compound; symmetry; theory; imaginary permittivity ε″ at 633 nm
La3YbAsP3Ir10; P3m1, #156; ML-r²SCAN; 22.7
Pt2VB; Cmcm, #63; ML-r²SCAN; 30.6